Machine-learning estimates, not calculations

| Crystal | Functional | Remark | Result |
|---|---|---|---|
| tetragonal CoPt(001) with a tetragonal Zr₅Te₄(100) overlayer | surrogate r2SCAN+rVV10 | - | work of separation per unit area 2.4 J m⁻² |
| hexagonal NbSe₂(0001) with an orthorhombic CaTi₂O₄(001) overlayer | surrogate r2SCAN+rVV10 | - | work of separation per unit area 1.7 J m⁻² |
| cubic AgI(110) with a hexagonal Os(101̄0) overlayer | surrogate r2SCAN+rVV10 | this method failed a lab check: work of separation | work of separation per unit area 1.6 J m⁻² |
| CuPd(110)/CaF₂(111) (fluorite structure) | surrogate r2SCAN+rVV10 | this method failed a lab check: a work of adhesion's change between two substrates | interface separation energy 0.5 J m⁻² |
| trigonal Si₃N₄(101̄0) with a cubic MgAl₂O₄(110) overlayer | surrogate r2SCAN+rVV10 | - | work of separation per unit area 3.3 J m⁻² |
| monoclinic Ba₂Bi₂O₅(101̄) with a cubic InTe(111) overlayer | surrogate r2SCAN+rVV10 | this method failed a lab check: work of separation | work of separation per unit area 0.4 J m⁻² |
| orthorhombic FeB(001) with an orthorhombic ZrGe(110) overlayer | surrogate r2SCAN+rVV10 | - | work of separation per unit area 2.5 J m⁻² |
| hexagonal SrCuAs(112̄0) with an orthorhombic Ni₂Si(101) overlayer | surrogate r2SCAN+rVV10 | this method failed a lab check: work of separation | work of separation per unit area 2 J m⁻² |
| cubic NiAl(110) with a cubic YZn(110) overlayer | surrogate r2SCAN+rVV10 | - | work of separation per unit area 2.8 J m⁻² |
| cubic V₃Sb(100) with a cubic TiW(100) [bcc (100)] overlayer | surrogate r2SCAN+rVV10 | - | work of separation per unit area 4.2 J m⁻² |
| Zn(0001)/Y-ended YB₂(112̄1) (aluminium diboride structure) | surrogate r2SCAN+rVV10 | this method has passed no lab check, and failed one on pairs that react | interface separation energy 1.8 J m⁻² |
| rhombohedral Sb(0001) with a cubic ZrIr₃(111) overlayer | surrogate r2SCAN+rVV10 | - | work of separation per unit area 2.2 J m⁻² |
| orthorhombic V₂C(010) with a cubic V₃Sn(110) overlayer | surrogate r2SCAN+rVV10 | - | work of separation per unit area 6.1 J m⁻² |
| trigonal Ta₂C(011̄1) with a TaN(112̄0) (P6̄m2) overlayer | surrogate r2SCAN+rVV10 | - | work of separation per unit area 3.7 J m⁻² |
| Ir(111)/Sr-ended SrSnO₃(010) (orthorhombic perovskite structure) | surrogate r2SCAN+rVV10 | this method failed a lab check: a work of adhesion's change between two substrates | interface separation energy 1 J m⁻² |
| hexagonal Mg(0001) with a tetragonal Cr₅B₃(101) overlayer | surrogate r2SCAN+rVV10 | - | work of separation per unit area 2.9 J m⁻² |